1. Sc9MgHf2 (#123): ML-r2SCAN meta-GGA electron-phonon resistivity at 300 K 130 μΩ-cm
2. Ta2NbBeB5 (P3m1): ML-GGA-PBEsol electron-phonon resistivity at 300 K 9.1 μΩ-cm
3. PtGa (#221): ML-PBEsol with spin–orbit coupling electron-phonon resistivity at 300 K 21.5 μΩ-cm
4. RhIrIn2 (I4/m): ML-r2SCAN meta-GGA electron-phonon resistivity at 300 K 9.5 μΩ-cm
5. Yb3DyY2Ni4Hg12 (#31): ML-r2SCAN meta-GGA electron-phonon resistivity at 300 K 49 μΩ-cm
6. TbNi2P2 (I4/mmm): ML-GGA-PBEsol electron-phonon resistivity at 300 K 16.4 μΩ-cm
7. Ca3ZrGa8Pt10 (Fmmm): ML-r2SCAN meta-GGA electron-phonon resistivity at 300 K 37.5 μΩ-cm
8. Sr3CaTi9Ga3 (#82): ML-PBEsol with spin–orbit coupling electron-phonon resistivity at 300 K 177 μΩ-cm
9. Y3Pd12Ag (#42): ML-r2SCAN meta-GGA electron-phonon resistivity at 300 K 18.0 μΩ-cm
10. PmCd2Sn (#123): ML-r2SCAN meta-GGA electron-phonon resistivity at 300 K 16.0 μΩ-cm
11. Sb2AsSe (#8): ML-GGA-PBEsol electron-phonon resistivity at 300 K 34.1 μΩ-cm
12. ScTiAg (P4/nmm): ML-GGA-PBEsol electron-phonon resistivity at 300 K 47 μΩ-cm
13. Ta4N3 (#166): ML-r2SCAN meta-GGA electron-phonon resistivity at 300 K 26.9 μΩ-cm
14. Nb2La2C3 (P1): ML-GGA-PBEsol electron-phonon resistivity at 300 K 102 μΩ-cm
15. Mo2N (Pmmn): ML-r2SCAN meta-GGA electron-phonon resistivity at 300 K 24.6 μΩ-cm
16. La2Y3Rh6Au4 (#164): ML-r2SCAN meta-GGA electron-phonon resistivity at 300 K 35.8 μΩ-cm
17. Y2Ga9Zn8 (#166): ML-r2SCAN meta-GGA electron-phonon resistivity at 300 K 21.4 μΩ-cm
18. Sc2GeP (#63): ML-r2SCAN meta-GGA electron-phonon resistivity at 300 K 30.2 μΩ-cm
19. SrMnGe3Pt9 (#99): ML-PBEsol with spin–orbit coupling electron-phonon resistivity at 300 K 28.4 μΩ-cm
20. In2Ga3Sn3Pt3 (#9): ML-r2SCAN meta-GGA electron-phonon resistivity at 300 K 31.9 μΩ-cm
21. Ti5Mo2N7 (Imm2): ML-GGA-PBEsol electron-phonon resistivity at 300 K 37.3 μΩ-cm
22. Hf2AlSe (R3m): ML-r2SCAN meta-GGA electron-phonon resistivity at 300 K 32.0 μΩ-cm
23. V2Pd (P-3m1): ML-r2SCAN meta-GGA electron-phonon resistivity at 300 K 38.9 μΩ-cm
24. MgRu3 (#221): ML-PBEsol with spin–orbit coupling electron-phonon resistivity at 300 K 24.1 μΩ-cm
25. MgFe2 (Fd-3m): ML-GGA-PBEsol electron-phonon resistivity at 300 K 15.2 μΩ-cm
26. LaMgSnBi (#47): ML-PBEsol with spin–orbit coupling electron-phonon resistivity at 300 K 25.2 μΩ-cm
27. Cr5RhIr6 (#71): ML-r2SCAN meta-GGA electron-phonon resistivity at 300 K 25.2 μΩ-cm
28. Mo3N (#187): ML-r2SCAN meta-GGA electron-phonon resistivity at 300 K 19.9 μΩ-cm
29. Zr4GaC2 (#63): ML-r2SCAN meta-GGA electron-phonon resistivity at 300 K 38.7 μΩ-cm
30. CaRh2Y2 (#139): ML-r2SCAN meta-GGA electron-phonon resistivity at 300 K 19.2 μΩ-cm
31. Si2Sc3Se6 (C2/m): ML-r2SCAN meta-GGA electron-phonon resistivity at 300 K 67 μΩ-cm
32. Ti2NiB4Ge2 (#139): ML-r2SCAN meta-GGA electron-phonon resistivity at 300 K 25.4 μΩ-cm